# Estimates from a network trained on simulations for real and hypothetical materials (not simulated directly)

compound & space group & case & functional & remark & result \\
\hline
Li3SbO4 & P2/c & F on O's site & ML-r2SCAN with HSE06 band edges & further charges may be stable & charge-state transition level (0/-1) referenced to the VBM 4.10 eV \\
ZnCdS (12.5% Zn)/CdMgS (56.25% Cd) heterojunction, strained to GaAs (001) & - & - & ML-HSE06 + spin-orbit coupling & this method failed a lab check & VBO (Zn0.125Cd0.875S − Cd0.5625Mg0.4375S) 0.37 eV \\